Machine-learning estimates, not calculations

Compound	Space group	Case	Functional	Remark	Result
alpha-quartz GeO2	P3121	Ag-on-Ge substitution adjacent to the V_Ge defect	surrogate HSE06	-	equilibrium binding energy at mid-gap 2.61 eV
alpha-quartz SiO2	-	Na occupying one Si site paired with substitutional P on the Si site at nearest-neighbour distance	surrogate HSE06	shallow levels aren't counted	thermodynamic charge transition level (+2/+1) from the valence band 0.49 eV
wurtzite GaN	-	fluorine atom occupying a nitrogen site next to hafnium substituting for gallium	ML-estimated HSE06	-	binding energy (positive if they attract) (F_N(0) + Hf_Ga(+1) → F_N–Hf_Ga(+1)) 0.52 eV
4H-SiC	-	complex of Se on the Si site and Sn at a C site	ML-estimated HSE06	-	binding energy (positive if they attract) (between neutral defects) 0.79 eV
wurtzite BeO	-	Ti on Be's site next to a vacancy of O	ML-HSE06	shallow levels aren't counted	transition level above valence band (+4/+2) 1.79 eV
alpha-Al2O3	-	nearest-neighbour configuration of Ge on the Al sublattice and S substituting for O	ML-estimated HSE06	-	complex binding energy, Ge_Al(+1) + S_O(+4) → Ge_Al–S_O(+5) -1.44 eV
monoclinic ZrO2	P21/c	Ni_i defect with In substituting for Zr as its nearest neighbour	surrogate HSE06	-	neutral complex dissociation energy 3.18 eV
SnO	P4/nmm	interstitially diffusing I with charge -1, tetragonal	estimated HSE06	-	kinetic barrier to long-range diffusion 0.33 eV